Estimates for ideal, clean interfaces

| Compound | Theory | Remark | Ideal work of separation [J m-2] |
|---|---|---|---|
| Fm-3m HfN(100) on F-43m InAs(100) | surrogate r²SCAN+rVV10 | this method failed a lab check: work of separation | 1.73 |
| film of Ta<sub>2</sub>C (0001) [P-3m1] on ZrRu (110) [Pm-3m] | surrogate r²SCAN+rVV10 | - | 5.12 |
| film of V<sub>3</sub>B<sub>2</sub> (100) [P4/mbm] on Sr<sub>2</sub>TiO<sub>4</sub> (110) [I4/mmm] | surrogate r²SCAN+rVV10 | this method failed a lab check: work of separation | 2.12 |
| film of CaCN<sub>2</sub> (11-20) [R-3m] on Si (110) [Fd-3m] | surrogate r²SCAN+rVV10 | - | 1.15 |
| film of TbAs (100) [Fm-3m] on SrMg<sub>2</sub>Bi<sub>2</sub> (0001) [P-3m1] | surrogate r²SCAN+rVV10 | this method failed a lab check: work of separation | 0.87 |
| P63/mmc Hf(10-11) on P42/mnm V8N(110) | surrogate r²SCAN+rVV10 | - | 4.13 |
| film of PtSb (10-11) [P6<sub>3</sub>/mmc] on TiGe<sub>2</sub> (010) [Fddd] | surrogate r²SCAN+rVV10 | - | 2.17 |
| P21/c Ba2Bi2O5(100) on Pmn21 Cu3PSe4(010) | surrogate r²SCAN+rVV10 | - | 0.55 |
| Fe (110)/Si-terminated A15-type V<sub>3</sub>Si (111) | surrogate r²SCAN+rVV10 | this method has passed no lab check, and failed one on pairs that react | 4.25 |
| P63mc MgTe(11-20) on R-3c CaCO3(10-14) | surrogate r²SCAN+rVV10 | - | 0.42 |
| K (110)/zircon-type YVO<sub>4</sub> (110) | surrogate r²SCAN+rVV10 | this method failed a lab check: a work of adhesion's change between two substrates | 0.71 |
| P63/mcm Sc5Ge3(0001) on P63/mmc V2AlC(0001) | surrogate r²SCAN+rVV10 | - | 3.88 |